Values estimated by a neural network for real and hypothetical materials.

Fe3Pt2 (space group C2) | ML-r2SCAN | bulk resistivity at room temperature 11 μΩ·cm
Ti6V6N11 (space group C2/m) | ML-r2SCAN | bulk resistivity at room temperature 74 μΩ·cm
TbZr2Al12Si3 (space group I4/mmm) | ML-r2SCAN | bulk resistivity at room temperature 17 μΩ·cm
Th2SiH2S (space group R-3m) | ML-r2SCAN | bulk resistivity at room temperature 42 μΩ·cm
SmZr3Be4Ge4 (space group C2/c) | ML-r2SCAN | bulk resistivity at room temperature 21 μΩ·cm
Ca5Nb2O9 (space group I4/mmm) | ML-PBEsol | bulk resistivity at room temperature 38 μΩ·cm
Y2Rh5P2 (space group P4/mmm) | ML-r2SCAN | bulk resistivity at room temperature 30 μΩ·cm
cubic Laves phase SrIr2 | ML-r2SCAN | bulk resistivity at room temperature 118 μΩ·cm
Lu3MoSe2 (space group Immm) | ML-r2SCAN | bulk resistivity at room temperature 45 μΩ·cm
Zr6FeIn2 (space group P-62m) | ML-r2SCAN | bulk resistivity at room temperature 87 μΩ·cm
CuNi4Zn2Si8 (space group I-4m2) | ML-r2SCAN | bulk resistivity at room temperature 12 μΩ·cm
Sc6Sn2N (space group Fm-3m) | ML-r2SCAN | bulk resistivity at room temperature 76 μΩ·cm
PrRu2Ge2 (space group I4/mmm) | ML-r2SCAN | bulk resistivity at room temperature 17 μΩ·cm
Ca2YMg2Ga3Sn (space group P31m) | ML-r2SCAN | bulk resistivity at room temperature 43 μΩ·cm
Pt2Pd4In (space group I4/mmm) | ML-r2SCAN | bulk resistivity at room temperature 10 μΩ·cm
ScNb (space group Pmma) | ML-r2SCAN | bulk resistivity at room temperature 93 μΩ·cm
TaZnCo4Si4 (space group P-6m2) | ML-r2SCAN | bulk resistivity at room temperature 29 μΩ·cm
Te10Pt2Rh3 (space group P2/m) | ML-r2SCAN | bulk resistivity at room temperature 50 μΩ·cm
Mn3PtN (space group Pmna) | ML-PBEsol | bulk resistivity at room temperature 74 μΩ·cm
Y2FeRh3 (space group P6_3/mmc) | ML-PBEsol+SOC | bulk resistivity at room temperature 54 μΩ·cm
Ir3Sb (space group Pm-3m) | ML-PBEsol | bulk resistivity at room temperature 31 μΩ·cm
Y5Be3Zn2N5 (space group Pbcm) | ML-r2SCAN | bulk resistivity at room temperature 36 μΩ·cm
Y12Co6Ga (space group I4/m) | ML-PBEsol | bulk resistivity at room temperature 165 μΩ·cm
CaCrAlN (space group P4/nmm) | ML-r2SCAN | bulk resistivity at room temperature 30 μΩ·cm
Zn6Ga2FeO12 (space group Fd-3m) | ML-PBEsol | bulk resistivity at room temperature 88 μΩ·cm
CaMg4Pd (space group Pmma) | ML-r2SCAN | bulk resistivity at room temperature 13 μΩ·cm
PtAg3 (space group I4/mmm) | ML-r2SCAN | bulk resistivity at room temperature 2.6 μΩ·cm
Y3Zn2Al (space group P-3m1) | ML-r2SCAN | bulk resistivity at room temperature 53 μΩ·cm
La31V (space group P-6m2) | ML-r2SCAN | bulk resistivity at room temperature 187 μΩ·cm
La4Sc6As5S5 (space group Pmm2) | ML-r2SCAN | bulk resistivity at room temperature 28 μΩ·cm
WTi4Ga3 (space group Pbcn) | ML-r2SCAN | bulk resistivity at room temperature 83 μΩ·cm
Y24AlBi7Ir4 (space group P2_1/c) | ML-PBEsol+SOC | bulk resistivity at room temperature 252 μΩ·cm